Values estimated by a neural network for materials that may not exist

At the ML-r²SCAN level, Ba2In3MgZn4 in P-4m2, tetragonal shows a plasma frequency of 4.46 eV.

At the ML-r²SCAN level, Ag2Sc3Zn4 in C2/m, monoclinic shows a plasma frequency of 4.28 eV.

According to ML-r²SCAN, Ca2Cu3Ga5Ta3 in F-43m, cubic has a plasma frequency of 2.14 eV.

According to ML-r²SCAN, IrMoTi2 in Fm-3m, cubic has a plasma frequency of 5.73 eV.

At the ML-r²SCAN level, CaCu3La2Ni11Pd3 in Pmm2, orthorhombic shows a plasma frequency of 2.98 eV.

At the ML-r²SCAN level, IrSc2Zr in Cmcm, orthorhombic shows a plasma frequency of 2.73 eV.

At the ML-r²SCAN level, GeRu2Zr in P63/mmc, hexagonal shows a plasma frequency of 3.60 eV.

At the ML-r²SCAN level, PtRh2V3 in Imma, orthorhombic shows a plasma frequency of 4.24 eV.

At the ML-r²SCAN level, PRh2Sc in Cmcm, orthorhombic shows a plasma frequency of 3.61 eV.

According to ML-r2SCAN, from the Fermi surface, Al3GdNi2 in P6/mmm, hexagonal has a mean plasma frequency of 4.26 eV.

At the ML-r²SCAN level, BHfIrRh2 in P4/mmm, tetragonal shows a plasma frequency of 1.24 eV.

At the ML-r²SCAN level, Pt3ScSi2 in C2/m, monoclinic shows a plasma frequency of 2.74 eV.

According to ML-r²SCAN, Ca2CrMo2Si6W2 in P63mc, hexagonal has a plasma frequency of 2.07 eV.

At the ML-r²SCAN level, Au3Ge7Pt2 in C2/c, monoclinic shows a plasma frequency of 3.90 eV.

At the ML-r²SCAN level, AuBe2 in I4/mmm, tetragonal shows a plasma frequency of 7.62 eV.

At the ML-r²SCAN level, Bi2LaNi2 in P21, monoclinic shows a plasma frequency of 2.75 eV.

According to ML-r²SCAN, Au3MoTi4 in P4/mmm, tetragonal has a plasma frequency of 3.76 eV.

According to ML-r²SCAN, AsN2TeTi4 in Pmm2, orthorhombic has a plasma frequency of 3.11 eV.

According to ML-r²SCAN, FePtY2 in P4/mmm, tetragonal has a plasma frequency of 4.32 eV.

At the ML-r²SCAN level, MnRe4 in R-3m, rhombohedral shows a plasma frequency of 5.16 eV.

At the ML-r²SCAN level, CoCuGaSc in F-43m, cubic shows a plasma frequency of 3.80 eV.

At the ML-r²SCAN level, Ca2Zn3 in Cmce, orthorhombic shows a plasma frequency of 4.12 eV.

At the ML-r²SCAN level, La3Ni2S7 in I4/mmm shows a plasma frequency of 2.96 eV.

According to ML-r²SCAN, As6ScSn5 in C2/m, monoclinic has a plasma frequency of 5.20 eV.

According to ML-r²SCAN, La2RhAu in P-31m has a plasma frequency of 3.79 eV.

At the ML-r²SCAN level, BiGa14Mg3Pt2 in P4/mmm, tetragonal shows a plasma frequency of 5.38 eV.

According to ML-r²SCAN, Ca3Ni2Sn4 in C2/m has a plasma frequency of 3.24 eV.

According to ML-r²SCAN, Al2C2ScTi3 in P3m1, trigonal has a plasma frequency of 3.54 eV.

At the ML-r²SCAN level, La3Rh3Sn in Cmcm, orthorhombic shows a plasma frequency of 2.70 eV.

At the ML-r²SCAN level, TbLaPt in P-62m shows a plasma frequency of 2.68 eV.

According to ML-r²SCAN, Sc2Ru12P7 in P63/m has a plasma frequency of 2.01 eV.

At the ML-r²SCAN level, Ac8Fe3Ga21GeZn7 in P63/mmc, hexagonal shows a plasma frequency of 2.08 eV.